# Surrogate-model predictions for possibly hypothetical materials (not first-principles results)

| crystal | symmetry | case | functional | remark | result |
|---|---|---|---|---|---|
| Ba0.5Ca0.5GeO3/KTa0.5Nb0.5O3 on NaTa0.5Sb0.5O3(001) | - | - | an ML model of a dielectric-dependent hybrid+SOC | this method failed a lab check | barrier height for electrons going from Ba0.5Ca0.5GeO3 to KTa0.5Nb0.5O3 0.95 eV |
| monoclinic C12H6O3 | C2/c | - | ML-DFT-r2SCAN | - | electronic dielectric constant 3.35 |
| rhombohedral strontium yttrium bismuth oxide Sr2YBiO6 | R-3 | temperature: 300 | ML-DFT-r2SCAN | - | direction-averaged phonon thermal conductivity of the isotopically pure crystal at 300 K from the Boltzmann transport equation with r2SCAN 1.85 W/(m·K) |
| In0.3125Ga0.6875As0.125Sb0.875–Hg0.25Zn0.125Mg0.625Se heterointerface, coherently strained to (001)-oriented In0.875Al0.125As | - | - | ML-HSE06+SOC | this method failed a lab check | barrier height for electrons going from In0.3125Ga0.6875As0.125Sb0.875 to Hg0.25Zn0.125Mg0.625Se -0.12 eV |
| AgMg(110)/HfC(001) interface | - | - | ML-r²SCAN+rVV10 | this method failed a lab check | interface separation energy 1.70 J m⁻² |
| Ba2Pd2Ag | P4/mbm | - | ML-DFT-r2SCAN | - | ΔH_f -0.47 eV/atom |
| orthorhombic RbMnP3O9(1 0 1) | Pnma | from the bulk band edges | ML-DFT-HSE06 | - | ionization potential 6.70 eV |
| orthorhombic yttrium nickel germanide Y3Ni2Ge2(0 0 1) | Immm | - | ML-DFT-r2SCAN | - | WF 2.61 eV |
| monoclinic magnesium zinc sulfide Mg2ZnS3 | Cc | nickel substituting for magnesium | ML-r²SCAN with HSE06 band edges | further charges may be stable | E(0/-) - E_VBM 2.97 eV |
| amorphous SiO2/HfO2 with a mixed-oxide dipole layer (50% P, 50% In) | - | - | ML-DFT-r2SCAN | a learned potential made the glass; this method failed a lab check; the HfO2 is largely crystalline | ΔVt -0.263 V |
| interface between Pt3Re and amorphous HfO2 | - | - | ML-DFT-r2SCAN | a learned potential made the glass | work per unit area to separate the interface without relaxation 1.66 J m⁻² |
| SrZrO3/KTaO3 on LaInO3(001) | - | - | an ML model of a dielectric-dependent hybrid+SOC | this method failed a lab check | barrier height for holes going from SrZrO3 to KTaO3 -0.52 eV |
| interface between GaZr and amorphous Al2O3, interfacial oxygen 2 nm⁻² | - | - | ML-DFT-r2SCAN | a learned potential made the glass | work per unit area to separate the interface without relaxation 2.46 J m⁻² |
| amorphous Hf48Nb40Ta12 oxide | - | - | ML-r²SCAN+rVV10 | a learned potential made the glass | mass per unit volume 6.96 g/cm3 |
| amorphous tungsten-barium-arsenic-sulfur (30 at.% W, 16 at.% Ba, 8 at.% As and 46 at.% S) | - | - | ML-r²SCAN with HSE06's shift | a learned potential made the glass; this method failed a lab check | predicted E_Tauc 2.33 eV |
| orthorhombic lithium silver palladium telluride LiAg3PdTe4 | P2221 | - | ML-HSEsol | - | predicted bandgap 0.00 eV |